Estimates, from a fitted model

Each compound, then its ML-estimated room-temperature thermal conductivity [W/(cm K)]
ZrCo2Se, 0.09
CsPb2F5, 0.0061
K2AsO3F, 0.014
FePO, 0.14
Cs2KTlCl6, 0.0067
K3Ta2NbF18, 0.012
TaAg2, 0.38
SrFPbBiO3, 0.011
TaTmS4, 0.019
Ba2TeF2, 0.023
BeAl1.98Cr0.02O4, 0.29
Fe0.27Yb1.73Si2O7 (C2/m), 0.046
Nd0.95Ce0.05Br2.25I0.75, 0.0054
LiY0.1Lu0.9F4, 0.040
K3Ba4C3S9F5, 0.010
Sr3P2, 0.018
K3GaAs2, 0.013
TlAs4F13, 0.0074
Cu8GeO6, 0.020
AuO (F-43m), 0.08
CuTeAs2, 0.029
MgSnH6, 0.027
Cu0.9Ag0.1Br (Fm-3m), 0.0065
K2Co(SO3)2, 0.022
SmFe4N12 (Im-3), 0.075
LiY0.99Er0.01F4, 0.056
Rb2Pt3S3.6O0.4, 0.018
SrSnPS3F, 0.009
HfErSb, 0.10
Ba3AlSb3, 0.008
Ba3GaSb3, 0.009
RbGd(TeO4)2, 0.027